All values below are estimates from a machine-learned model of what the named method would give, not calculations or measurements. Some random noise has been added.

Within estimated r2SCAN+rVV10, the work of separation for the NiAl(110)/α-MoB-type WB(112) interface with 7.8e14 atoms/cm² of Mn (remark: this method has passed no lab check, and failed one on pairs that react) comes to about 3.7 J/m2.
Checked the estimated r2SCAN+rVV10 work of separation (relaxed, with the impurity staying on whichever surface gives the lower energy) for the Pd(111)/MoO2(-101) (tugarinovite structure) junction incorporating O at an areal density of 11.1 nm^-2 (remark: this method has passed no lab check, and failed one on pairs that react) and got 0.94 J/m².
With estimated r2SCAN, the interfacial work of separation (both surfaces relaxed, impurity retained by the one that binds it more strongly) for a layer of Cu(111) on a substrate of Sc-ended aluminium diboride-type ScB2(0001) with 5.2e14 atoms/cm² of O sandwiched between them (remark: not checked against measurements) is about 1.55 J/m².
The estimated r2SCAN+rVV10 result for the work of separation after relaxation of the Sb(0001)/MnP-type NiSi(011) interface with B at 2.17 monolayer coverage (remark: this method has passed no lab check, and failed one on pairs that react) is 0.8 J/m².
The estimated r2SCAN+rVV10 relaxed work of separation (cost per unit area of detaching the film, with the impurity on the more favourable face) for the Sn(100)/GaN(10-10) (wurtzite structure) junction incorporating H at an areal density of 4.3 nm^-2 (remark: this method failed its lab check) is 1.1 J/m².
Method: estimated r2SCAN+rVV10; property: relaxed separation work; structure: the Ni(001)/Al2O3(11-20) (corundum structure) boundary decorated with P at a dose of 1.1e15 cm^-2 (remark: this method failed a lab check: a work of adhesion's change between two substrates); value: about 0.7 J/m².
We report the estimated r2SCAN+rVV10 interfacial work of separation (both surfaces relaxed, impurity retained by the one that binds it more strongly) for the Ni(111)/Si3N4(0001) (α-silicon nitride structure) stack with 5.8 atoms of Cl per square nanometre between the layers (remark: this method failed its lab check) as 0.5 J/m2.
This section concerns K-ended cubic perovskite-type KMgF3(001) covered first with N at an areal density of 2.1 nm^-2 and then with V(110) (remark: this method failed a lab check: a work of adhesion's change between two substrates), whose relaxed work of separation (impurity left on the energetically preferred surface) in estimated r2SCAN+rVV10 is 0.5 J/m2.
